Estimates, from a fitted model

Each compound, then its ML-estimated coefficient of thermal expansion [10⁻⁶ K⁻¹]
ZnTe2Ga: 11
Zn0.45Ni0.55O: 12
LaCr0.76Mg0.24O3: 9
DyGd2Cr2Sb7: 14
Zn0.96Hg0.04Te: 8.0
Ta3Pb: 8
Be(SbO2)2: 11
Gd3NbV2Fe15: 12
I2O7: 29
Tm0.95Er0.05PO4: 6.2
Lu2CuO4 (I4/mmm): 12
Ta2CSe: 9
LuLiO3 (#167): 15
MoSiO4: 5.5
Zr2V: 7.9
HfZnCo2: 10